ML-r2SCAN with HSE06's shift predicts that amorphous Al83Y17 oxide (remark: a learned potential made the glass; this method failed a lab check) has an estimated E$_{g}$ (Tauc) of 5.81 eV.

ML-r2SCAN with HSE06's shift predicts that amorphous Ga$_{0.46}$Si$_{0.33}$Ca$_{0.21}$O$_{1.56}$ (remark: a learned potential made the glass; this method failed a lab check) has an estimated E$_{g}$ (Tauc) of 4.59 eV.

ML-r2SCAN with HSE06's shift predicts that amorphous Ca$_{0.69}$Ti$_{0.31}$O$_{1.31}$ (remark: a learned potential made the glass; this method failed a lab check) has an estimated E$_{g}$ (Tauc) of 4.75 eV.

ML-r2SCAN with HSE06's shift predicts that amorphous Hf50Al30La17Sr3 oxynitride with 20% N (remark: a learned potential made the glass; this method failed a lab check) has an estimated E$_{g}$ (Tauc) of 4.12 eV.

ML-r2SCAN with HSE06's shift predicts that amorphous Si51Nb29Zr20 oxide (remark: a learned potential made the glass; this method failed a lab check) has an estimated E$_{g}$ (Tauc) of 4.69 eV.

ML-r2SCAN with HSE06's shift predicts that non-crystalline 80TiO₂-15ZrO₂-5SiO₂ (mol%) (remark: a learned potential made the glass; this method failed a lab check) has an estimated E$_{g}$ (Tauc) of 4.08 eV.

ML-r2SCAN with HSE06's shift predicts that amorphous Al$_{0.54}$Sr$_{0.46}$O$_{1.27}$ (remark: a learned potential made the glass; this method failed a lab check) has an estimated E$_{g}$ (Tauc) of 4.95 eV.

ML-r2SCAN with HSE06's shift gives amorphous silicon magnesium boron calcium oxynitride (Mg/(Si+Mg+B+Ca) = 0.14, B/(Si+Mg+B+Ca) = 0.09, Ca/(Si+Mg+B+Ca) = 0.06, N/(N+O) = 0.28) (remark: a learned potential made the glass; this method failed a lab check) an estimated E$_{g}$ (Tauc) of 5.56 eV.

ML-r2SCAN with HSE06's shift gives amorphous P36Sr32Ge32 oxide (remark: a learned potential made the glass; this method failed a lab check) an estimated E$_{g}$ (Tauc) of 5.54 eV.

ML-r2SCAN with HSE06's shift predicts that amorphous zirconium hafnium oxynitride (Hf/(Zr+Hf) = 0.36, N/(N+O) = 0.13) (remark: a learned potential made the glass; this method failed a lab check) has an estimated E$_{g}$ (Tauc) of 3.93 eV.

ML-r2SCAN with HSE06's shift predicts that amorphous Sn41Sb59 (remark: a learned potential made the glass; this method failed a lab check) has an estimated E$_{g}$ (Tauc) of 0.27 eV.

ML-r2SCAN with HSE06's shift gives amorphous Al45Ba41Hf8La6 oxynitride with 22% N (remark: a learned potential made the glass; this method failed a lab check) an estimated E$_{g}$ (Tauc) of 3.68 eV.